Task: estimate the ML-r2SCAN result for Ag$_5$TaO$_5$ (space group #15).
Answer: dimensionless Fröhlich coupling strength for electrons 1.60

Task: estimate the ML-r2SCAN result for HgAl$_4$P$_4$Se (space group #160).
Answer: highest phonon frequency ω$_{max}$ 484 cm^-1

Task: estimate the ML-r2SCAN result for C$_{13}$H$_{19}$ClO$_3$ (space group #2) (temp. 300 K).
Answer: lattice thermal conductivity including grain-boundary scattering (100 nm grains) 1.28 W m⁻¹ K⁻¹

Q: What does ML-r2SCAN give for ordered ScGa$_{0.25}$Al$_{0.75}$ (space group #166)?
A: The 450 nm reflectance is 57.3 %.

Task: estimate the ML-r2SCAN result for MgSc2Al4Co7 (space group P3m1).
Answer: largest sphere-integrated spin magnetisation 1.15 Bohr magnetons

Q: What does ML-r2SCAN give for GdAl6Ge4W (space group R3)?
A: The volume dependence of the magnetic moment, ∂ln m/∂ln V is 0.09.

Task: estimate the ML-r²SCAN+rVV10 and r²SCAN result for Si$_3$Se$_2$S$_4$ (space group #156).
Answer: Fröhlich polaron coupling constant for holes 0.94

Task: estimate the ML-r2SCAN result for AgHF2 (space group R-3m).
Answer: transverse wave speed c$_T$ 1.144 km/s

Task: estimate the ML-r²SCAN+rVV10 and r²SCAN result for Sr$_2$Ca$_2$As$_2$O (space group #139).
Answer: polaron binding energy for electrons 34 meV

Task: estimate the ML-r2SCAN result for Ag$_2$CdSiTe$_2$S$_2$ (space group #42).
Answer: elastic constant C$_{13}$ 44 GPa

Q: What does ML-r2SCAN give for Sr$_2$Pd$_5$Co$_5$ (space group #47)?
A: The absorptance averaged over the solar spectrum in the opaque limit is 39.5 %.

Q: What does ML-r2SCAN give for SrMgIn$_{11}$ (space group #12)?
A: The colour parameter L* is 93.3.

Q: What does ML-r²SCAN+rVV10 give for BaF$_2$(110) on a SrCa$_2$N$_2$(0001) [P-3m1] substrate?
A: The interfacial dipole energy is -0.96 eV.

Task: estimate the ML-r2SCAN result for Ca2La2Y5In6Au (space group Immm).
Answer: unscreened intraband plasma energy 1.79 eV

Task: estimate the ML-r2SCAN result for La$_2$Mg$_3$Pd$_2$Al (space group #8).
Answer: ε$_2$ at 633 nm 22.9

Task: estimate the ML-r²SCAN with HSE06's shift result for a-Ta$_{0.62}$P$_{0.3}$Ba$_{0.08}$O$_{2.38}$ (remark: a learned potential made the glass; this method failed a lab check).
Answer: index of refraction (n) for 633 nm light 1.891

Task: estimate the ML-r²SCAN shifted to the HSE06 gap with spin–orbit coupling result for YZrNbO$_6$ (space group #50).
Answer: estimated optical absorption onset relative to E$_g$ 0.171 eV

Task: estimate the ML-r2SCAN result for Ba$_3$Np$_2$O$_7$ (space group #139).
Answer: magnetization 0.006 T

Q: What does ML-r²SCAN shifted to the HSE06 gap give for BaAc$_2$UN$_5$ (space group #71)?
A: The optical anisotropy Δn (589 nm) is 0.179.

Q: What does ML-r2SCAN give for Ti$_3$MoN$_5$ (space group #12)?
A: The R$_{min}$ at the reflectivity dip is 31.0 %.

Q: What does ML-r2SCAN give for BaV$_2$As$_2$ (space group #139)?
A: The abs. cross section per particle volume (small sphere in water, 700–1350 nm) is 8.46 μm²/μm³.

Task: estimate the ML-r2SCAN result for Si2GeBi3Pd15 (space group Cmm2).
Answer: ⟨ε$_2$^inter⟩ (800–2500 nm) 44.0

Task: estimate the ML-r2SCAN result for Sr$_6$HfS$_8$ (space group #12).
Answer: E$_{coh}$ per atom 5.07 eV/atom

Task: estimate the ML-r2SCAN result for Nb$_{30}$Cr$_4$Ge$_{18}$N$_5$ (space group #162).
Answer: 633 nm reflectance 55.4 %